| Crystal | Space group | System | Method | Result |
|---|---|---|---|---|
| CaCl2 | I-43m | absolute temperature 300 K | ML-r2SCAN+rVV10 | isotopically pure lattice thermal conductivity 1.30 W/(m K) |
| Hg2SeS3 | P-6m2 | at 300 K | ML-r2SCAN+rVV10 | isotopically pure lattice thermal conductivity 1.09 W/(m K) |
| Al2TeO6 | P42/mnm | - | ML-r2SCAN | mean lattice thermal conductivity with one isotope of each element at 300 K by the Boltzmann equation in r2SCAN 34 W/(m K) |
| Co2(OH)3Br | C2/m | at 300 K | ML-r2SCAN+U | isotopically pure lattice thermal conductivity 4.5 W/(m K) |
| Ga2GeO4 | Ama2 | absolute temperature 300 K | ML-r2SCAN | isotopically pure lattice thermal conductivity 4.3 W/(m K) |
| AgH6C10NO4 | I-4m2 | absolute temperature 300 K | ML-r2SCAN | isotopically pure lattice thermal conductivity 1.25 W/(m K) |
| CaSi(AlO3)2 | R-3 | at 300 K | ML-r2SCAN | isotopically pure lattice thermal conductivity 16.3 W/(m K) |
| Ag2GeS3 | Imm2 | absolute temperature 300 K | ML-r2SCAN | isotopically pure lattice thermal conductivity 0.65 W/(m K) |
| KHf2N3 | I4/mmm | at 300 K | ML-r2SCAN | isotopically pure lattice thermal conductivity 17.8 W/(m K) |
| TlMnBr3 | P63/mmc | at 300 K | ML-r2SCAN+U+rVV10 | isotopically pure lattice thermal conductivity 0.57 W/(m K) |
| RbSmCdSe3 | Cmcm | - | ML-r2SCAN+rVV10 | mean lattice thermal conductivity with one isotope of each element at 300 K by the Boltzmann equation in r2SCAN 1.16 W/(m K) |
| Cs3Ca2Br4Cl3 | Immm | at 300 K | ML-r2SCAN+rVV10 | isotopically pure lattice thermal conductivity 0.44 W/(m K) |
| Pb2MnO4 | I41/acd | absolute temperature 300 K | ML-r2SCAN+U | isotopically pure lattice thermal conductivity 2.34 W/(m K) |
| Na2LiNp3S6 | C2/m | - | ML-r2SCAN+rVV10 | mean lattice thermal conductivity with one isotope of each element at 300 K by the Boltzmann equation in r2SCAN 2.59 W/(m K) |
| CsRbTaSnBiPb | P212121 | - | ML-r2SCAN | mean lattice thermal conductivity with one isotope of each element at 300 K by the Boltzmann equation in r2SCAN 0.33 W/(m K) |
| CaCuMg14O16 | Pmmm | absolute temperature 300 K | ML-r2SCAN | isotopically pure lattice thermal conductivity 18.3 W/(m K) |